ML-r2SCAN predicts that YRuPd3 (space group Pm-3m) has a cohesive energy per atom of 4.94 eV per atom.
ML-r2SCAN gives rhombohedral LiBeSb (space group R3m, rhombohedral) a cohesive energy per atom of 2.93 eV per atom.
ML-r2SCAN gives tetragonal K3ReH8 (space group I-42m, tetragonal) a cohesive energy per atom of 2.77 eV per atom.
ML-r2SCAN+rVV10 gives B2 PuTe a cohesive energy per atom of 4.43 eV per atom.
ML-r2SCAN gives CaSeO4 (space group Pbcn) a cohesive energy per atom of 4.36 eV per atom.
ML-r2SCAN gives tetragonal Hf2In3FeAg2 (space group P4/mmm, tetragonal) a cohesive energy per atom of 3.88 eV per atom.
ML-r2SCAN gives tetragonal Mn15SiAs2C3 (space group P4/mmm, tetragonal) a cohesive energy per atom of 4.01 eV per atom.
ML-r2SCAN predicts that PtMn2Se4 (space group C2/m) has a cohesive energy per atom of 3.82 eV per atom.
ML-r2SCAN gives monoclinic Si13P9 (space group C2/m, monoclinic) a cohesive energy per atom of 4.25 eV per atom.
ML-r2SCAN+rVV10 predicts that orthorhombic K2CaTlBi2 (space group Ibam, orthorhombic) has a cohesive energy per atom of 2.49 eV per atom.
ML-r2SCAN predicts that tetragonal BaW24Al4Ge2B24 (space group P-42m, tetragonal) has a cohesive energy per atom of 6.97 eV per atom.
ML-r2SCAN predicts that hexagonal Y2Ni12Si7 (space group P-6, hexagonal) has a cohesive energy per atom of 5.26 eV per atom.
ML-r2SCAN predicts that AlZrTi2 (space group P4mm) has a cohesive energy per atom of 4.87 eV per atom.
ML-r2SCAN predicts that Mg5Rh2Pd (space group Immm) has a cohesive energy per atom of 3.36 eV per atom.
ML-r2SCAN predicts that cubic Mn7YS8 (space group Fm-3m, cubic) has a cohesive energy per atom of 4.36 eV per atom.
ML-r2SCAN gives V12WOs3 (space group Cmmm) a cohesive energy per atom of 5.79 eV per atom.
ML-r2SCAN gives monoclinic Ti2Os2C3 (space group C2/m, monoclinic) a cohesive energy per atom of 7.28 eV per atom.
ML-r2SCAN+rVV10 gives La4BiSeS2 (space group P2/m) a cohesive energy per atom of 5.63 eV per atom.
ML-r2SCAN gives ScZr3N3 (space group Pm-3m) a cohesive energy per atom of 6.75 eV per atom.
ML-r2SCAN gives tetragonal Mg2PaNi2P3 (space group P4/mmm, tetragonal) a cohesive energy per atom of 4.46 eV per atom.
ML-r2SCAN predicts that Cd6WO6F6 (space group R-3) has a cohesive energy per atom of 3.99 eV per atom.
ML-r2SCAN predicts that orthorhombic Y6RhAu5 (space group Immm, orthorhombic) has a cohesive energy per atom of 4.86 eV per atom.
ML-r2SCAN gives orthorhombic Re5Co (space group Cmmm, orthorhombic) a cohesive energy per atom of 7.13 eV per atom.
ML-r2SCAN gives rhombohedral Rb3Sr3IO8 (space group R-3m, rhombohedral) a cohesive energy per atom of 3.97 eV per atom.
ML-r2SCAN+rVV10 gives Na2Au (space group P63/mmc) a cohesive energy per atom of 2.25 eV per atom.
ML-r2SCAN+rVV10 predicts that trigonal Al(PO3NH3)(SO4) (space group P3, trigonal) has a cohesive energy per atom of 4.81 eV per atom.
ML-r2SCAN gives orthorhombic Ti2AlSi2 (space group Immm, orthorhombic) a cohesive energy per atom of 5.04 eV per atom.
ML-r2SCAN+rVV10 gives hexagonal Si2NiTePdSeS4 (space group P6_3/mmc, hexagonal) a cohesive energy per atom of 4.16 eV per atom.
ML-r2SCAN predicts that Ba3In5 (space group Cmcm) has a cohesive energy per atom of 2.88 eV per atom.
ML-r2SCAN predicts that monoclinic Pr3TmN7 (space group P2_1/c, monoclinic) has a cohesive energy per atom of 5.68 eV per atom.
ML-r2SCAN gives ScHf2Rh2 (space group Cmcm) a cohesive energy per atom of 6.33 eV per atom.
ML-r2SCAN predicts that monoclinic SiGeRu4O12 (space group P2_1/c, monoclinic) has a cohesive energy per atom of 5.35 eV per atom.